Estimates for ideal, clean interfaces

YPt2(110) covered by LaMg2(111) by ML-r2SCAN+rVV10 → interfacial work of separation 3.11 J/m2
ZnSe(100) covered by Ga2Se3(010) by ML-r2SCAN+rVV10 → interfacial work of separation 0.49 J/m2